# Neural-network predictions for possibly hypothetical materials (not first-principles results)

ML-HSE06 predicts that triclinic SrB4O6F2 (P-1) has an electronic polarisability of 11 Å³ per formula unit.